Surrogate-model predictions

At the ML-predicted r2SCAN+rVV10 level, a MgAl₂C₂(101̄1)/BaMg₂P₂(101̄1) junction shows a work of separation of 0.9 J/m^2.
At the ML-predicted r2SCAN+rVV10 level, the Bi(0001)/corundum-type In₂O₃(011̄2) interface (remark: this method failed a lab check: a work of adhesion's change between two substrates) shows a work of separation of 0.6 J/m^2.